Approximate values from a learned model

We ran ML-r2SCAN+rVV10 on Hf2SeTe3 (space group C2/m) and found that its formation enthalpy is -1.10 eV per atom. We ran ML-r2SCAN+rVV10 on Cs2UO2(NO3)4 (space group P-1) and found that its effective mass of a hole (m*_h) is 34 m_0. We ran ML-DFT (r2SCAN) on Pb2HfO6 (space group Pbcn) and found that its high-frequency dielectric constant ε_∞ is 5.79. We ran ML-r2SCAN+U on CoRh5V6O24 (space group P1) and found that its estimated band gap E_g is 0.46 eV.